Rough figures, taken from calculations and perturbed at random

Formula; Symmetry; System; Method; Remark; Result
α-quartz SiO2; -; Ge on Si's site next to interstitial F; approximate HSE06; "Ge_Si–F_i can rearrange into a lower defect; F_i can rearrange into a lower defect"; neutral binding energy 0.16 eV
β-Ga2O3; -; beryllium substituting for gallium paired with a magnesium atom occupying a gallium site; approximate HSE06; the host may rearrange around Be_Ga–Mg_Ga(+1); transition level above valence band (+1/0) 0.87 eV
wurtzite ZnO; -; S_O substitution beside Cu in place of one Zn atom; approximate HSE06; Cu_Zn–S_O can rearrange into a lower defect; binding energy of the neutral pair 0.15 eV
diamond; -; S_C with a neighbouring V_C carrying total charge 0; approximate HSE06; The program warned of excitonic_instability at the lowest form or on the highest hop, so an electronic state may not be the lowest; activation energy for migration (in all three dimensions) 8.28 eV
InGaZnO4; P2/m; Zn_Ga substitutional defect and an empty Ga lattice site on neighbouring sites, an ordered alloy; approximate HSE06; "the host may rearrange around Zn_Ga–v_Ga(0); the host may rearrange around Zn_Ga–v_Ga(-1)"; 0/-1 ionization level above the VBM 1.1 eV
monoclinic HfO2; -; complex of substitutional tin on the hafnium sublattice and zirconium at a hafnium site; approximate HSE06; -; binding energy of the -2 complex -0.06 eV
zinc-blende GaAs; F-43m; Ga occupying one As site paired with N occupying one As site at nearest-neighbour distance; approximate HSE06; -; thermodynamic -1/-2 level above the valence band 0.89 eV
Hf0.5Zr0.5O2 in hafnia's polar orthorhombic form, with Hf and Zr in alternate (001) planes; -; C-on-O substitution and substitutional C on the O site on neighbouring sites; approximate HSE06; a level of C_O–C_O may be missing; reaction energy gain for C_O(-2) + C_O(0) → C_O–C_O(-2) 2.11 eV
rhombohedral LaAlO3; R-3c; vacancy left by a missing O atom adjacent to H at an interstitial site; approximate HSE06; the atom fills the vacancy; binding energy (Fermi level at the conduction band's bottom) 1.45 eV
Si2N2O; Cmc21; complex of oxygen replacing a nitrogen atom and interstitial hydrogen; approximate HSE06; O_N–H_i(+2) is lower with its parts further apart; binding energy of the complex formed via O_N(+1) + H_i(+1) → O_N–H_i(+2) -0.67 eV
cubic BN; -; V_B vacancy beside an O atom occupying a N site; approximate HSE06; -; binding energy (positive if they attract) (O_N(+1) + v_B(0) → O_N–v_B(+1)) 1.67 eV
zinc-blende GaP; -; S_P-V_Ga pair; approximate HSE06; v_Ga can rearrange into a lower defect; binding energy (positive if they attract) (S_P(+1) + v_Ga(-3) → S_P–v_Ga(-2)) 1.49 eV
TiO2; P42/mnm; Pt migration by the interstitial mechanism, rutile, charge +2; approximate r2SCAN; -; migration barrier (along [0 0 1]) 1.33 eV
monoclinic ZrO2; -; Hf on the Zr sublattice adjacent to a single Ga atom replacing Zr; approximate HSE06; "the host may rearrange around Ga_Zr–Hf_Zr(+2); the host may rearrange around Ga_Zr(+2)"; binding energy at E_F = the host's own trapped hole's level -0.04 eV
bulk 2H-WS2; -; Mo_W-N_S pair; approximate HSE06; -; E_B (neutral) 0.43 eV
GaSb; F-43m; lithium migration by the interstitial mechanism, zinc-blende, charge +1; approximate HSE06; -; rate-limiting migration barrier (in all three dimensions) 0.35 eV
tetragonal SrTiO3; -; single Sr vacancy adjacent to an empty Sr lattice site; approximate HSE06; "sensitive to the host's soft mode; the perfect host can distort, which the reference lacks; the host may rearrange around v_Sr–v_Sr(0); the host may rearrange around v_Sr(0)"; binding energy with pair and constituents neutral 0.41 eV
rock-salt MgO; -; first-neighbour pair formed by B substituting for Mg and Ti substituting for Mg; approximate HSE06; "B_Mg–Ti_Mg(-2) has rearranged away from the named sites; the host may rearrange around B_Mg–Ti_Mg(-2); some electrons of B_Mg–Ti_Mg(-2) may be the host's own; B_Mg–Ti_Mg can rearrange into a lower defect; some electrons of B_Mg(-2) may be the host's own"; binding energy (positive if they attract) (B_Mg(-2) + Ti_Mg(0) → B_Mg–Ti_Mg(-2)) 1.19 eV
hexagonal La2O3; -; V_La vacancy beside a nitrogen atom occupying an oxygen site; approximate HSE06; "N_O–v_La(+4) may not be converged; N_O(+4) may not be converged; the host may rearrange around v_La(0)"; binding energy associated with N_O(+4) + v_La(0) → N_O–v_La(+4) 5.13 eV
bulk 2H-WSe2; -; Cl on Se's site next to interstitial H; approximate HSE06; -; binding energy with pair and constituents neutral 0.67 eV
wurtzite GaN; -; complex of F at a N site and substitutional Ge on the Ga sublattice; approximate HSE06; -; binding energy evaluated at the valence band's top -1.57 eV
wurtzite AlN; -; Hf on Al's site next to Zr on Al's site; approximate HSE06; -; binding energy of the -1 complex 1.25 eV
SiC; P63mc; migration of interstitial Br, 4H, charge -1; approximate r2SCAN; -; energy barrier for diffusion (excluding formation) (within the (0 0 1) plane) 0.99 eV
fluorite CeO2; -; vacant O site beside Sc in place of one Ce atom; approximate HSE06; -; binding energy for Sc_Ce(-1) + v_O(+2) → Sc_Ce–v_O(+1) 0.8 eV